Crystal  Method  Remark  ρ [g/cm^3]
amorphous B47Al47Si6 oxide  ML-r2SCAN+rVV10  a learned potential made the glass  2.47